Machine-learning estimates, not calculations

{"formula": "SiC", "sg": "P63mc", "case": "interstitial Mn carrying total charge +2, 4H", "xc": "surrogate HSE06", "migration barrier [eV]": 2.83}
{"formula": "alpha-quartz SiO2", "sg": "P3221", "case": "nearest-neighbor pair of a P_O substitution and Ca replacing a Si atom", "xc": "ML-estimated HSE06", "neutral complex dissociation energy [eV]": 5.24}
{"formula": "HfO2", "sg": "Pca21", "case": "nearest-neighbor pair of a H_i interstitial and Ba on the Hf site", "xc": "ML-estimated HSE06", "pair binding energy for a Fermi level at the host's own trapped hole's level [eV]": 0.24}
{"formula": "YOF", "sg": "R-3m", "case": "Cr_i(+1), rhombohedral", "xc": "ML-predicted r2SCAN", "diffusion barrier [eV]": 2.03}
{"formula": "rhombohedral LaAlO3", "case": "Ag_La-Sc_La pair", "xc": "ML-estimated HSE06", "Fermi-level-dependent binding energy at the conduction band's bottom [eV]": 0.14}
{"formula": "bixbyite In2O3", "case": "1NN complex of the Fe interstitial with Ga on the In sublattice", "xc": "ML-estimated HSE06", "charge-neutral pair binding energy [eV]": 0.29}
{"formula": "MgO", "sg": "Fm-3m", "case": "nearest-neighbour pair of the Sc-on-Mg substitution and I at a site normally held by O", "xc": "surrogate HSE06", "remark": "shallow levels aren't counted", "+1/0 level, VBM-referenced [eV]": 5.53}
{"formula": "AlAs", "case": "interstitial C in the +2 charge state, zinc-blende", "xc": "ML-predicted r2SCAN", "energy barrier for diffusion (excluding formation) [eV]": 0.96}
{"formula": "diamond", "case": "nearest-neighbour configuration of Sn substituting for C and Te substituting for C", "xc": "surrogate HSE06", "remark": "shallow levels aren't counted", "ε(+2/+1) above the valence band maximum [eV]": 2.53}
{"formula": "zinc-blende InP", "sg": "F-43m", "case": "Zn_In substitutional defect and the Sb-on-In substitution on neighbouring sites", "xc": "ML-HSE06", "binding energy with the Fermi level at the valence band's top [eV]": 0.59}
{"formula": "TiC", "sg": "Fm-3m", "case": "vacancy-mediated P_Ti (V_Ti partner), rock-salt", "xc": "ML-predicted r2SCAN", "migration barrier [eV]": 4.54}
{"formula": "α-Al2O3", "case": "nearest-neighbour pair of Sn at a site normally held by Al and Ag at a site normally held by Al", "xc": "ML-predicted HSE06", "remark": "shallow levels aren't counted", "-1/-3 thermodynamic level (from VBM) [eV]": 6.59}
{"formula": "Si-I", "case": "Se-on-Si substitution and Cu at an interstitial site side by side", "xc": "ML-HSE06", "remark": "shallow levels aren't counted", "(+2/+1) level measured from the valence band maximum [eV]": 0.11}
{"formula": "cubic BN", "case": "Na_B-S_N complex", "xc": "ML-predicted HSE06", "energy lowering upon pairing, Na_B(-2) + S_N(+1) → Na_B–S_N(-1) [eV]": 1.8}
{"formula": "zinc-blende CdTe", "sg": "F-43m", "case": "nearest-neighbor pair of an extra, interstitial H atom and substitutional Br on the Te sublattice", "xc": "ML-HSE06", "charge-conserving binding energy for Br_Te(+1) + H_i(-1) → Br_Te–H_i(0) [eV]": 0.88}
{"formula": "zinc-blende ZnSe", "case": "Si_Zn bound to a nearest-neighbour Zn vacancy in the 0 charge state", "xc": "estimated r2SCAN", "migration barrier [eV]": 1.94}
{"formula": "zinc-blende GaAs", "case": "nearest-neighbour pair of Nb occupying one Ga site and the Co interstitial", "xc": "ML-estimated HSE06", "charge-neutral pair binding energy [eV]": 0.3}
{"formula": "tetragonal SrTiO3", "sg": "I4/mcm", "case": "Ta substituting for Ti next to Ca occupying one Ti site", "xc": "surrogate HSE06", "binding energy (positive if they attract) (Ca_Ti(0) + Ta_Ti(+1) → Ca_Ti–Ta_Ti(+1)) [eV]": -0.01}
{"formula": "Ga2O3", "sg": "C2/m", "case": "vacancy-assisted Zn on Ga sites (with V_Ga) [-3], β-phase", "xc": "estimated HSE06", "migration barrier [eV]": 2.18}
{"formula": "2H-MoS2", "case": "N on S's site next to Si on S's site", "xc": "ML-estimated HSE06", "binding energy (positive if they attract) (between neutral defects) [eV]": 0.77}
{"formula": "rutile TiO2", "case": "Ag on Ti's site next to a vacancy of Ti", "xc": "ML-predicted HSE06", "remark": "shallow levels aren't counted", "-5/-7 level relative to the VBM [eV]": 1.57}
{"formula": "bulk 2H-WS2", "case": "indium on the tungsten site beside arsenic replacing a sulfur atom", "xc": "estimated HSE06", "remark": "shallow levels aren't counted", "location of ε(0/-1) above the valence band edge [eV]": 0.26}
{"formula": "InGaZnO4", "sg": "P2/m", "case": "Ge on In's site next to Re on Zn's site, an ordered alloy", "xc": "ML-estimated HSE06", "binding energy of the pair in charge state +3 [eV]": -0.54}
{"formula": "wurtzite AlN", "case": "first-neighbour pair formed by an extra C atom between lattice sites and Ca substituting for Al", "xc": "surrogate HSE06", "remark": "shallow levels aren't counted", "+3/+1 ionization level above the VBM [eV]": 1.59}